{"formula": "In0.625Ga0.375As0.5625P0.4375/Zn0.125Mg0.875S0.125Se0.875 on InP(001)", "xc": "ML-HSE06 + SOC", "remark": "this method failed a lab check", "Ec(Zn0.125Mg0.875S0.125Se0.875) - Ec(In0.625Ga0.375As0.5625P0.4375) [eV]": 0.86}
{"formula": "Al0.3125Ga0.6875N/In0.125Al0.375Ga0.5N on ZnO(0001)", "xc": "ML-HSE06 + SOC", "remark": "this method failed a lab check", "Ec(In0.125Al0.375Ga0.5N) - Ec(Al0.3125Ga0.6875N) [eV]": -0.24}
{"formula": "In0.875Ga0.125As/GaAs0.625Sb0.375 on GaAs(001)", "xc": "ML-HSE06 + SOC", "remark": "this method failed a lab check", "Ec(GaAs0.625Sb0.375) - Ec(In0.875Ga0.125As) [eV]": 0.69}
{"formula": "Si0.4375Ge0.4375Sn0.125/Si0.6875Ge0.3125 on InP(001)", "xc": "ML-HSE06 + SOC", "remark": "this method failed a lab check", "Ec(Si0.6875Ge0.3125) - Ec(Si0.4375Ge0.4375Sn0.125) [eV]": -0.28}
{"formula": "Zn0.8125Cd0.1875S/In0.4375Ga0.5625As0.8125P0.1875 on In0.125Al0.875As(110)", "xc": "ML-HSE06 + SOC", "remark": "this method failed a lab check", "Ec(In0.4375Ga0.5625As0.8125P0.1875) - Ec(Zn0.8125Cd0.1875S) [eV]": -0.11}
{"formula": "GaAs/AlAs0.125Sb0.875 on InAs(001)", "xc": "ML-HSE06 + SOC", "remark": "this method failed a lab check", "Ec(AlAs0.125Sb0.875) - Ec(GaAs) [eV]": 1.12}
{"formula": "In0.125Ga0.875As0.625Sb0.375/Hg0.25Cd0.75S0.4375Se0.5625 on GaAs(110)", "xc": "ML-HSE06 + SOC", "remark": "this method failed a lab check", "Ec(Hg0.25Cd0.75S0.4375Se0.5625) - Ec(In0.125Ga0.875As0.625Sb0.375) [eV]": -0.72}
{"formula": "In0.1875Al0.75Ga0.0625As/AlAs0.875Sb0.125 on GaAs(001)", "xc": "ML-HSE06 + SOC", "remark": "this method failed a lab check", "Ec(AlAs0.875Sb0.125) - Ec(In0.1875Al0.75Ga0.0625As) [eV]": -0.14}